Surrogate-model predictions

Crystal, Theory, Remark, Work of separation [J m-2]
Fm-3m TiC(100) on Fm-3m Rb2PtCl6(110), ML-estimated r2SCAN+rVV10, this method failed a lab check: work of separation, 0.4
TiAl(101)–rock salt-type TaC(001) interface, ML-estimated r2SCAN+rVV10, "this method has passed no lab check, and failed one on pairs that react", 2.7